Surrogate-model predictions

baddeleyite (ZrO2), (Ni_i + Ba_Zr) complex; estimated HSE; E_bind (neutral pair from neutral constituents, positive means attraction): 3.56 eV
corundum (Al2O3), (W_Al + Sn_Al) complex; ML-HSE; E_bind (Sn_Al[0] + W_Al[0] -> (Sn_Al–W_Al)[0], positive means attraction): 0.86 eV
HfZrO4 (space group Pc), Si on Hf's site next to interstitial F, an ordered alloy; ML-estimated HSE (remark: shallow levels aren't counted); (1+/2+) level relative to the valence band maximum: 0.57 eV
wurtzite GaN (space group #186), (Be_i + S_N) complex; ML-HSE (remark: shallow levels aren't counted); (1+/3+) level relative to the valence band maximum: 2.82 eV
Si-I, (Fe_i + C_i) complex; ML-HSE; E_bind (C_i[0] + Fe_i[0] -> (C_i–Fe_i)[0], positive means attraction): 1.5 eV
LiTaO3 (space group #161), In hopping between interstitial positions, rhombohedral, charge state +1; ML-HSE; migration barrier: 1.16 eV
monoclinic HfO2, (In_Hf + Ag_Hf) complex; ML-HSE (remark: shallow levels aren't counted); (0/1+) level relative to the valence band maximum: 0.35 eV
InGaAs2 (space group P-4m2), Mo migration by the interstitial mechanism, ordered zinc-blende, charge +1; ML-estimated r²SCAN; migration barrier: 0.73 eV